{"formula": "monoclinic C14H9ClN2O2", "sg": "P21, monoclinic", "xc": "ML-HSE06", "estimated energy gap [eV]": 3.35}
{"formula": "orthorhombic TiTa2ON4", "sg": "Pmma, orthorhombic", "xc": "ML-HSE06", "estimated energy gap [eV]": 1.92}
{"formula": "orthorhombic BaHf4Pd2O11", "sg": "Imm2, orthorhombic", "xc": "ML-HSE06", "estimated energy gap [eV]": 2.59}
{"formula": "tetragonal Be2PbGeP4", "sg": "I-4, tetragonal", "xc": "ML-HSE06", "estimated energy gap [eV]": 0.74}
{"formula": "Zn4Te2SeS", "sg": "I-42m", "xc": "ML-GW (G0W0@r2SCAN)", "estimated energy gap [eV]": 2.39}
{"formula": "SrCaCd2O4", "sg": "Cc", "xc": "ML-HSE06", "estimated energy gap [eV]": 2.55}
{"formula": "cubic Li10B14S25Cl2", "sg": "F23, cubic", "xc": "ML-HSE06", "estimated energy gap [eV]": 3.84}
{"formula": "orthorhombic Tl2U2O7", "sg": "Imma, orthorhombic", "xc": "ML-HSE06", "estimated energy gap [eV]": 2.85}
{"formula": "trigonal Rb2Te6MoS7", "sg": "P-3m1, trigonal", "xc": "ML-HSE06", "estimated energy gap [eV]": 0.75}
{"formula": "tetragonal Ag2BeSiS4", "sg": "I-4, tetragonal", "xc": "ML-DD-r2SCANH with spin-orbit coupling", "estimated energy gap [eV]": 3.84}
{"formula": "tetragonal Sr2MoPtN", "sg": "P4/mmm, tetragonal", "xc": "ML-HSE06", "estimated energy gap [eV]": 0.00}
{"formula": "orthorhombic Sr2VO4", "sg": "Pbca, orthorhombic", "xc": "ML-HSE06", "estimated energy gap [eV]": 2.47}
{"formula": "Tl2Nb4O11", "sg": "Ama2", "xc": "ML-G0W0 with spin-orbit coupling", "estimated energy gap [eV]": 3.36}
{"formula": "rhombohedral ScGaO3", "sg": "R3c, rhombohedral", "xc": "ML-G0W0 with spin-orbit coupling", "estimated energy gap [eV]": 6.30}
{"formula": "monoclinic Mg3Ta2O8", "sg": "C2/c, monoclinic", "xc": "ML-HSE06", "estimated energy gap [eV]": 6.25}
{"formula": "Cs3SnPo3", "sg": "C2/m", "xc": "ML-HSE06", "estimated energy gap [eV]": 1.42}
{"formula": "orthorhombic ZnGa2SiN4", "sg": "Pmn21, orthorhombic", "xc": "ML-G0W0 with spin-orbit coupling", "estimated energy gap [eV]": 4.44}
{"formula": "monoclinic Ba2UO2(PO4)2", "sg": "C2/m, monoclinic", "xc": "ML-HSE06", "estimated energy gap [eV]": 4.14}
{"formula": "tetragonal Ra3(PO4)2", "sg": "I-42d, tetragonal", "xc": "ML-DD-r2SCANH with spin-orbit coupling", "estimated energy gap [eV]": 8.13}
{"formula": "tetragonal Cs4Cd2GeSiTe8", "sg": "P-42m, tetragonal", "xc": "ML-HSE06", "estimated energy gap [eV]": 1.31}
{"formula": "rhombohedral K4La3US8", "sg": "R-3m, rhombohedral", "xc": "ML-HSE06", "estimated energy gap [eV]": 1.16}
{"formula": "Ba4SiSeI2", "sg": "P2/m", "xc": "ML-HSE06", "estimated energy gap [eV]": 0.15}
{"formula": "Mn2ZnCo2SbO11", "sg": "Fdd2", "xc": "ML-HSE06", "estimated energy gap [eV]": 2.36}
{"formula": "monoclinic Mg8PtSi2O14", "sg": "C2/m, monoclinic", "xc": "ML-HSE06", "estimated energy gap [eV]": 4.41}